formula	method	remark	electron barrier [eV]
YC2 on In2AsP(110)	ML-r2SCAN with HSE06 band edges	this method failed a lab check	-0.22
BP(001)/Zr5Ge3 interface	ML-r2SCAN with HSE06 band edges	this method failed a lab check	0.98
ScNi2 on ZnS(001)	ML-r2SCAN with HSE06 band edges	this method failed a lab check	0.88
AlGaAs2(001)/HfSn interface	ML-r2SCAN with HSE06 band edges	this method failed a lab check	0.81
ScPd on 3C-SiC(110)	ML-r2SCAN with HSE06 band edges	this method failed a lab check	0.64
β-Ga2O3(100)/YIr2 interface	ML-r2SCAN with HSE06 band edges	this method failed a lab check	0.28
Ge(111)/Co2Si interface	ML-r2SCAN with HSE06 band edges	this method failed a lab check	0.59
ZrGa on AlP(001)	ML-r2SCAN with HSE06 band edges	this method failed a lab check	0.47
PtSi on GaN(000-1)	ML-r2SCAN with HSE06 band edges	this method failed a lab check	0.70
NbSn2 on CdSe(0001)	ML-r2SCAN with HSE06 band edges	this method failed a lab check	-0.24
ZnO(000-1)/VRh3 interface	ML-r2SCAN with HSE06 band edges	this method failed a lab check	0.12
6H-SiC(0001)/Co2Si interface	ML-r2SCAN with HSE06 band edges	this method failed a lab check	1.18